Cs3NaAs2P4 in P-1, triclinic; ML-r2SCAN+rVV10; hole mass: 2.25 m_0
Rb2V4SnPbO14 in P1, triclinic; ML-DFT (r2SCAN); hole mass: 9.3 m_0
Ba3(AsO4)2 (barium arsenate) in C2/m, monoclinic; ML-DFT (r2SCAN); hole mass: 5.0 m_0
Ca2LaNi2GaO7 in Ima2, orthorhombic; ML-r2SCAN+U; hole mass: 0.91 m_0
SrCoO2 in Fdd2, orthorhombic; ML-DFT (r2SCAN); hole mass: 8.1 m_0
SrTeS2 in P-42_1m, tetragonal; ML-r2SCAN+rVV10; hole mass: 1.31 m_0
Ba2LaNdAg2S6 in P21/m; ML-r2SCAN+rVV10; hole mass: 1.01 m_0
W3TeS5 in P-62m, hexagonal; ML-r2SCAN+rVV10; hole mass: 0.74 m_0
NaBaH2F in Pnma, orthorhombic; ML-DFT (r2SCAN); hole mass: 1.73 m_0
C3H6O2 in Pnma, orthorhombic; ML-r2SCAN+rVV10; hole mass: 5.0 m_0
BaCrF4 in I4/mcm, tetragonal; ML-r2SCAN+U; hole mass: 26.0 m_0
La2ZnNiO6 in R-3, rhombohedral; ML-DFT (r2SCAN); hole mass: 1.27 m_0
LiIn2Si2N5 in P2_1, monoclinic; ML-DFT (r2SCAN); hole mass: 1.80 m_0
Ta3SiH5C6Se2O in P-1, triclinic; ML-r2SCAN+rVV10; hole mass: 1.94 m_0
BiNiNbO5 in Pbam, orthorhombic; ML-r2SCAN+U; hole mass: 2.98 m_0
Co3Cu3Ni2O16 in P1, triclinic; ML-r2SCAN+U; hole mass: 5.9 m_0
CaAg2SiSe3S in P1, triclinic; ML-r2SCAN+rVV10; hole mass: 0.40 m_0
RbPt(AsO4)2 in P-1, triclinic; ML-DFT (r2SCAN); hole mass: 4.6 m_0
La4TaNb3O16 in I4_1/amd, tetragonal; ML-DFT (r2SCAN); hole mass: 3.6 m_0
C13H17TaO2Se in P-1, triclinic; ML-r2SCAN+rVV10; hole mass: 8.8 m_0
Lu2Ni(SO4)2(TeO3)2 in P2_1, monoclinic; ML-DFT (r2SCAN); hole mass: 11.5 m_0
rhombohedral perovskite mercury titanate in R-3c, rhombohedral; ML-r2SCAN+U; hole mass: 1.65 m_0
Ti7Nb3BiO22 in Pbcm, orthorhombic; ML-r2SCAN+U; hole mass: 8.2 m_0
ScIn7Se6S6 in Cm, monoclinic; ML-r2SCAN+rVV10; hole mass: 1.34 m_0
C6H12Ge4O18P6 in P-1, triclinic; ML-r2SCAN+rVV10; hole mass: 5.6 m_0
Ge16H12N4O22Rb2Np in P-1, triclinic; ML-r2SCAN+U; hole mass: 19.0 m_0
PdTaBO6 in P4_2/m, tetragonal; ML-r2SCAN, averaged at 300 K, over all directions; average hole effective mass: 2.44 m_0
NaMoO2(AsO4) in Pna2_1, orthorhombic; ML-DFT (r2SCAN); hole mass: 6.6 m_0
Al2SnCl8 (tin(II) tetrachloroaluminate) in C2/c, monoclinic; ML-r2SCAN+rVV10; hole mass: 5.3 m_0
Ba15Sn5As16 in P63cm; ML-r2SCAN+rVV10; hole mass: 1.90 m_0
BaLuLiSe2S in Cmcm, orthorhombic; ML-r2SCAN+rVV10; hole mass: 0.74 m_0
NaRa4B3N6 in Im-3m, cubic; ML-DFT (r2SCAN); hole mass: 1.14 m_0